{"formula": "ScRh on GaSb(110)", "xc": "ML-DFT-r2SCAN", "interface energy per unit area [J/m^2]": 0.43}
{"formula": "Pb3GeBr8", "sg": "R-3m", "xc": "ML-r2SCAN+rVV10", "formation energy per atom [eV per atom]": -0.90}
{"formula": "double-layer CoCl2", "xc": "ML-r2SCAN+rVV10", "remark": "this method failed a lab check", "work of separation W_sep [J/m^2]": 0.207}
{"formula": "a-Al0.7Ga0.3O1.5/GaP", "xc": "ML-r2SCAN with hybrid band edges", "remark": "a learned potential made the glass; this method failed a lab check", "conduction-edge offset (barrier for electrons) [eV]": 0.82}
{"formula": "Ca8Si3Hg2O8", "sg": "Pnma, No. 62", "xc": "ML-HSE06, on the structure from r2SCAN+U", "electronic contribution to the relative permittivity at the HSE06 level": 5.63}
{"formula": "PdAg2Al6", "sg": "Immm", "case": "(107) surface", "xc": "ML-DFT-r2SCAN", "surface formation energy [J/m^2]": 1.18}
{"formula": "O2H6Ag2Se12", "sg": "C2/c, No. 15", "xc": "ML-DFT-HSE06", "estimated bandgap [eV]": 1.26}
{"formula": "AgPS", "sg": "Pnma, No. 62", "case": "O_{S}, growth conditions most conducive to defect formation", "xc": "ML-r2SCAN with HSE06 band edges", "remark": "further charges may be stable", "formation energy (EF = Eg/2) [eV]": 0.70}
{"formula": "rubidium cesium selenide Rb2Cs12Se7", "sg": "R-3, No. 148", "case": "temperature: 300", "xc": "ML-DFT-r2SCAN", "average lattice thermal conductivity κL at 300 K without isotope scattering (Boltzmann transport equation, r2SCAN) [W/(m·K)]": 0.41}
{"formula": "magnesium beryllium cadmium sulfide Mg8BeCdS10", "sg": "C2, No. 5", "xc": "ML-r2SCAN+rVV10", "εs": 6.8}
{"formula": "monolayer SnS2 on Al(100)", "xc": "ML-r2SCAN+rVV10", "unrelaxed interfacial cleavage energy [J/m^2]": 7.55}
{"formula": "bilayer CuBiP2Se6 (space group 148)", "xc": "ML-r2SCAN+rVV10", "remark": "this method failed a lab check", "work of separation W_sep [J/m^2]": 0.271}